Surrogate-model predictions for real and hypothetical materials:

Calculations on CoO(OH) [Pmn2$_{1}$, no. 31] with ML-r²SCAN+U yield a log moment slope with log volume of 0.7.

With ML-r2SCAN meta-GGA, we obtain for V6PdBi [Cm] a log moment slope with log volume of 4.6.

With ML-r2SCAN meta-GGA, we obtain for YCr$_{4}$Al$_{8}$ [I4/mmm, no. 139] a log moment slope with log volume of 1.0.

With ML-r²SCAN+U, we obtain for CaLaMnNbO$_{6}$ [Pc, no. 7] a log moment slope with log volume of 0.1.

Calculations on Sr2MoS2O2 [P21/c] with ML-r²SCAN+U yield a log moment slope with log volume of 0.2.

Calculations on TaCoGa$_{2}$ [P4/mmm, no. 123] with ML-r2SCAN meta-GGA yield a log moment slope with log volume of 3.8.

With ML-r²SCAN+rVV10, we obtain for Mg$_{4}$NiSb [Cmce, no. 64] a log moment slope with log volume of 2.3.

With ML-r2SCAN meta-GGA, we obtain for Ge$_{2}$CrPd$_{9}$ [P4/mmm, no. 123] a log moment slope with log volume of 0.5.

With ML-r2SCAN meta-GGA, we obtain for RuFe$_{7}$ [Fm$\bar{3}$m, no. 225] a log moment slope with log volume of 0.6.

With ML-r²SCAN+U, we obtain for MgIr2O6 [P42/mnm] a log moment slope with log volume of 2.7.

Calculations on Ni$_{2}$Rh$_{3}$Pt$_{4}$ [C2/m, no. 12] with ML-r2SCAN meta-GGA yield a log moment slope with log volume of 1.8.

With ML-r2SCAN meta-GGA, we obtain for GdInMn [P$\bar{6}$2m, no. 189] a log moment slope with log volume of 0.1.

With ML-r2SCAN meta-GGA, we obtain for La$_{4}$SnMn$_{3}$ [Cm, no. 8] a log moment slope with log volume of 0.6.

With ML-r2SCAN meta-GGA, we obtain for Li$_{7}$Fe$_{2}$Co$_{2}$Ni [P4/mmm, no. 123] a log moment slope with log volume of 0.4.

With ML-r2SCAN meta-GGA, we obtain for FeNi$_{2}$InC [P4/mmm, no. 123] a log moment slope with log volume of 1.4.

With ML-r2SCAN meta-GGA, we obtain for MnCo$_{5}$Ga$_{6}$ [Immm, no. 71] a log moment slope with log volume of 1.7.

Calculations on Fe$_{2}$Co$_{3}$NiP$_{3}$ [P4/mmm, no. 123] with ML-r2SCAN meta-GGA yield a log moment slope with log volume of 2.1.

With ML-r2SCAN meta-GGA, we obtain for MnIr5 [C2/m] a log moment slope with log volume of 1.1.

With ML-r2SCAN meta-GGA, we obtain for YHf$_{2}$MgCu$_{4}$Ag$_{8}$Sn$_{2}$ [P4/mmm, no. 123] a log moment slope with log volume of 1.1.

With ML-r2SCAN meta-GGA, we obtain for Th$_{3}$Ni$_{4}$HgO$_{6}$ [I4/mmm, no. 139] a log moment slope with log volume of 1.5.

Calculations on CoRuAlSi [F$\bar{4}$3m, no. 216] with ML-r2SCAN meta-GGA yield a log moment slope with log volume of 4.5.

Calculations on Ce2NiB10 [Pbam] with ML-r2SCAN meta-GGA yield a log moment slope with log volume of 2.4.

Calculations on RaLa3Cr3TiO12 [Pmmm] with ML-r²SCAN+U yield a log moment slope with log volume of 0.3.

With ML-r2SCAN meta-GGA, we obtain for La$_{2}$FeGaN [P4/mmm, no. 123] a log moment slope with log volume of 0.8.

With ML-r2SCAN meta-GGA, we obtain for RbV$_{4}$O$_{10}$ [C2/m, no. 12] a log moment slope with log volume of 0.1.

Calculations on Zr$_{2}$FeCo$_{2}$ [Immm, no. 71] with ML-r2SCAN meta-GGA yield a log moment slope with log volume of 1.3.

Calculations on YCoRuIn [F$\bar{4}$3m, no. 216] with ML-r2SCAN meta-GGA yield a log moment slope with log volume of 1.8.

With ML-r²SCAN+U, we obtain for SrCoF5 [C2/c] a log moment slope with log volume of 0.0.

With ML-r²SCAN+U, we obtain for Ca$_{4}$CrFeW$_{2}$O$_{12}$ [P2$_{1}$/c, no. 14] a log moment slope with log volume of 0.2.

Calculations on Rh2CrAl [Fm-3m] with ML-r2SCAN meta-GGA yield a log moment slope with log volume of 0.7.

With ML-r²SCAN+U, we obtain for MgCrO$_{2}$ [Fd$\bar{3}$m, no. 227] a log moment slope with log volume of 0.2.

With ML-r2SCAN meta-GGA, we obtain for BaTaNiS3 [Cmcm] a log moment slope with log volume of 2.4.